Machine-learning estimates, not calculations

estimated r²SCAN+rVV10 run on P63/mmc Ti3Al(0001) on R-3m YOF(0001) (remark: this method failed a lab check: work of separation) finished: work of separation per unit area = 0.85 J m⁻²
estimated r²SCAN+rVV10 run on antifluorite K2S(111) covered by WC-type ZrTe(10-10) (remark: this method failed a lab check: work of separation) finished: work of separation per unit area = 0.23 J m⁻²
estimated r²SCAN+rVV10 run on I41/amd Sn(100) on P-3m1 CaCd2Sb2(01-11) (remark: this method failed a lab check: work of separation) finished: work of separation per unit area = 0.67 J m⁻²
estimated r²SCAN+rVV10 run on cubic Si(110) covered by tetragonal Pd4Se(100) (remark: this method failed a lab check: work of separation) finished: work of separation per unit area = 4.01 J m⁻²
estimated r²SCAN+rVV10 run on rhombohedral Ti8C5(01-15) covered by orthorhombic MoP2(010) finished: work of separation per unit area = 2.83 J m⁻²
estimated r²SCAN+rVV10 run on tetragonal MoSi2(110) covered by L12 ThRh3(110) finished: work of separation per unit area = 4.74 J m⁻²
estimated r²SCAN+rVV10 run on P-6m2 NbN(10-10) on F-43m TiCoSb(110) (remark: this method failed a lab check: work of separation) finished: work of separation per unit area = 1.9 J m⁻²
estimated r²SCAN+rVV10 run on orthorhombic SrSn(010) covered by orthorhombic Hf3AlN(001) finished: work of separation per unit area = 1.31 J m⁻²
estimated r²SCAN+rVV10 run on β-BaO2H2(001) covered by orthorhombic Pt3Ge2(100) (remark: this method failed a lab check: work of separation) finished: work of separation per unit area = 0.86 J m⁻²
estimated r²SCAN+rVV10 run on Cmcm Zr3AlN(021) on P4/mcc TaTe4(100) finished: work of separation per unit area = 2 J m⁻²
estimated r²SCAN+rVV10 run on antifluorite K2S(111) covered by perovskite YCrO3(110) finished: work of separation per unit area = 1.13 J m⁻²
estimated r²SCAN+rVV10 run on P4/nmm BiOF(001) on R-3m CaCN2(01-12) finished: work of separation per unit area = 0.74 J m⁻²
estimated r²SCAN+rVV10 run on orthorhombic InGaN2(010) [wurtzite (10-10)] covered by fcc Co(111) (remark: this method failed a lab check: work of separation) finished: work of separation per unit area = 2.45 J m⁻²
estimated r²SCAN+rVV10 run on bcc V(100) covered by orthorhombic ZrPtGe(100) finished: work of separation per unit area = 3.82 J m⁻²
estimated r²SCAN+rVV10 run on cubic YPt3(110) covered by cubic YIr2(100) finished: work of separation per unit area = 4.1 J m⁻²
estimated r²SCAN+rVV10 run on monoclinic CoGe(100) covered by hexagonal Zr(0001) finished: work of separation per unit area = 4.34 J m⁻²
estimated r²SCAN+rVV10 run on α-Ta(110) covered by tetragonal TiH2(112) finished: work of separation per unit area = 3.15 J m⁻²
estimated r²SCAN+rVV10 run on Im-3m W(110) on P-3m1 HfSe2(0001) (remark: this method failed a lab check: work of separation) finished: work of separation per unit area = 1.12 J m⁻²
estimated r²SCAN+rVV10 run on hexagonal Nb3Se4(11-20) covered by β′-TaRu(110) finished: work of separation per unit area = 2.19 J m⁻²
estimated r²SCAN+rVV10 run on tetragonal TaP(001) covered by cubic Laves phase HfMo2(100) finished: work of separation per unit area = 5.23 J m⁻²
estimated r²SCAN+rVV10 run on hexagonal Co(0001) covered by trigonal PtSe2(0001) finished: work of separation per unit area = 1.65 J m⁻²
estimated r²SCAN+rVV10 run on Im-3 IrAs3(100) on Fm-3m KCl(100) finished: work of separation per unit area = 0.22 J m⁻²
estimated r²SCAN+rVV10 run on P63/mmc Re(10-11) on Cmcm SrSn(010) finished: work of separation per unit area = 1.7 J m⁻²
estimated r²SCAN+rVV10 run on cubic ScAl3(111) covered by cubic YPd3(100) finished: work of separation per unit area = 3.77 J m⁻²
estimated r²SCAN+rVV10 run on cubic SrS(100) covered by trigonal Ag2F(01-11) (remark: this method failed a lab check: work of separation) finished: work of separation per unit area = 0.98 J m⁻²
estimated r²SCAN+rVV10 run on rhombohedral LiRhO2(0001) covered by α-GaGeTe(0001) finished: work of separation per unit area = 0.34 J m⁻²
estimated r²SCAN+rVV10 run on P63/mmc Ti(0001) on R-3m Sr2NI(0001) (remark: this method failed a lab check: work of separation) finished: work of separation per unit area = 0.85 J m⁻²
estimated r²SCAN+rVV10 run on Ag(111) on a Sn-terminated SrSnO3(010) substrate (remark: this method failed a lab check: a work of adhesion's change between two substrates) finished: interface separation energy = 1.19 J m⁻²
estimated r²SCAN+rVV10 run on orthorhombic TiSi(110) covered by body-centered tetragonal In(101) finished: work of separation per unit area = 1.61 J m⁻²
estimated r²SCAN+rVV10 run on Cu3Au(111) on a VB(111) substrate (remark: this method has passed no lab check, and failed one on pairs that react) finished: interface separation energy = 3.27 J m⁻²
estimated r²SCAN+rVV10 run on Pm-3m CuAu3(111) on Pm-3m TmIn3(111) finished: work of separation per unit area = 2.18 J m⁻²
estimated r²SCAN+rVV10 run on Cr(110) on Bi2O3(−101) (bismite structure) (remark: this method failed a lab check: a work of adhesion's change between two substrates) finished: interface separation energy = 2.09 J m⁻²